Approximate values from a learned model for possibly hypothetical materials (not calculations).

Within ML-r2SCAN, PtBi2 deposited on InAs(110) is found to have an interface energy of 0.67 J/m².
Within ML-HSE06, Mn(Fe) in LiAl2Fe7O14 (space group P-3m1, no. 164) (remark: further charges may be stable) is found to have a transition level above valence band (0/-1) of 2.22 eV.
Within ML-r2SCAN, Ba3Mg2Be4Si6O21 (space group C2/c) (at 300 K) is found to have an isotopically pure lattice thermal conductivity of 3.5 W/(m K).
Within ML-HSE06, CaBi4O6Br2 (space group I4/mmm, no. 139) is found to have a predicted band gap of 1.91 eV.